Surrogate-model predictions for known or invented materials (not calculations)

Calculations on a (10-10) slab of SrNiOS (P6_3mc) with ML-r2SCAN+rVV10 yield an ionisation energy of 4.48 eV.

With an ML model of a dielectric-dependent hybrid + spin-orbit coupling, we obtain for the La0.5Y0.5ScO3–YIn0.5Lu0.5O3 heterointerface on KTaO3(001) (remark: this method failed a lab check) a valence band lineup (La0.5Y0.5ScO3 measured from YIn0.5Lu0.5O3) of -0.22 eV.

Calculations on a (110) slab of InGa3P4 (indium gallium phosphide) (P-43m) with ML-r2SCAN meta-GGA yield a γ_surf of 0.82 J m⁻².

With ML-r2SCAN with HSE06 band edges, we obtain for the Mg_Zn defect in Mg2ZnSe2S (Cmc2_1) (growth conditions most conducive to defect formation) (remark: further charges may be stable) a midgap formation energy of -0.03 eV.

Calculations on a NiAl contact to AlP(001) with ML-r2SCAN with HSE06 band edges (remark: this method failed a lab check) yield a barrier height ΦBn of 0.68 eV.

With ML-r2SCAN+rVV10, we obtain for a bilayer of FeS (remark: this method failed a lab check) a work of separation of 0.329 J m⁻².

Calculations on an Au3In contact to InGaP2(110) with ML-r2SCAN with HSE06 band edges (remark: this method failed a lab check) yield a barrier height ΦBn of 1.09 eV.

With ML-r2SCAN meta-GGA, we obtain for Rh7Pt4Ag (P-3m1) a plasma frequency of 6.61 eV.

Calculations on Co7ZnB4 (cobalt zinc boride) (Pmm2) with ML-r2SCAN meta-GGA yield a direction-averaged coefficient of linear thermal expansion (CLTE) at 300 K of 10.0 ×10⁻⁶ K⁻¹.

With ML-r2SCAN meta-GGA, we obtain for Sc on β-Ga2O3(001) a γ_int of -6.56 J m⁻².

With ML-r2SCAN meta-GGA, we obtain for the a-SiO2/a-HfO2 heterostructure with a ternary oxide interlayer of 50 cation% Ge and 50 cation% Tl (remark: a learned potential made the glass; this method failed a lab check; the HfO2 is largely crystalline) a ΔVT of -0.807 V.

With ML-r2SCAN meta-GGA, we obtain for amorphous HfZrSrOx (Hf:Zr:Sr = 46:39:15) (remark: a learned potential made the glass) a zero-frequency dielectric constant of 19.4.

Calculations on the CdS0.625Te0.375–MgSe heterointerface on ZnTe(110) with ML-HSE06 + spin-orbit coupling (remark: this method failed a lab check) yield a valence band lineup (CdS0.625Te0.375 measured from MgSe) of 1.08 eV.

With ML-r2SCAN meta-GGA, we obtain for ScCu10Ge2As2 (Cmc2_1) a plasma frequency of 3.53 eV.

With ML-r2SCAN+rVV10, we obtain for R-3m LiPb(11-20) on Fm-3m HoTe(100) (remark: this method failed a lab check) a work of separation of 0.85 J m⁻².

Calculations on Ca2CoH6 (calcium cobalt hydride) (Fm-3m) with ML-HSE06 hybrid DFT yield an estimated band-gap energy of 0.10 eV.